LaZr9Cu3 (C2/m) | ML-r²SCAN | unscreened plasma frequency: 2.5 eV